Estimates, from a fitted model

Columns: ML-estimated band gap [eV]; ML-estimated formation enthalpy per atom [eV/atom]
Ba₂NaAg₀.₁Cu₂.₉S₅ = 0.42 -1.20
CsLa₃O₅ = 4.96 -3.35
TmTaO4 = 5.08 -3.57
Bi₄Pd₃Se₉ = 0.50 -0.34
Cs₀.₉₂Rb₀.₀₈ScSe₂O₆ = 5.10 -1.97
CeYbO₂.₂₉Se₀.₇₁ = 2.29 -3.41
CaLuAgS₃ = 2.75 -1.78
CuPSe₆ = 1.77 -0.11
AlInAg₂O₄ = 2.57 -1.72
CsCaI3 = 5.16 -1.87
Ti₀.₉₂Ru₀.₀₈O₂ = 2.69 -3.11
Cu₁.₈₅Zn₀.₆₆Cd₀.₄₂₂₄Hg₀.₀₁₇₆SnS₄.₁ = 1.38 -0.56
CsNdTe₄ = 0.94 -1.11
LiSc(GeS₃)₂ = 2.48 -1.07
Li0.32Zn0.68Ge1.1Ga0.9N3 = 3.17 -0.50
K2Al3AgSe6 = 2.76 -1.16
Mo1.7W0.3SeO3 = 1.38 -1.71
Zn₀.₁La₀.₂₂Mn₀.₉Pb₀.₆₇O₃ = 1.79 -1.97
Cu2CdGeS3.3Se0.7 = 1.88 -0.49
Sr₃Mn₂O₅Br₂ = 1.58 -2.61
Er2Ge2S7 = 2.63 -1.30
Bi₂AgBr₀.₈S₃Cl₀.₂ = 1.21 -0.42
Ag₁.₈₅Zn₀.₆₆Cd₀.₄₄GeS₃.₄₈₅Se₀.₆₁₅ = 2.14 -0.47
Eu₀.₅Sr₀.₅O = 1.72 -3.15